Learned estimates of DFT results for possibly hypothetical materials (not calculations):

With ML-r2SCAN+rVV10 with HSE06 band edges, we obtain for the InAs(111)A/Si(110) interface, fit 2 a valence band discontinuity ΔEv (positive if higher in InAs) of 0.1 eV.
With ML-r2SCAN meta-GGA, we obtain for F2 Ni6 O5 in C2/c, no. 15 a r2SCAN electronic dielectric constant of 4.6.
Calculations on Cu_Cd in wurtz-stannite Cu2CdSnS4 (in the growth limit that most favours this defect) with ML-r2SCAN with HSE06 band edges (remark: further charges may be stable) yield a defect formation enthalpy with the Fermi energy at midgap of 0.3 eV.
With ML-HSE06 hybrid DFT, we obtain for B2 Mg1 Se4 in I2_12_12_1, no. 24 an estimated bandgap of 2.8 eV.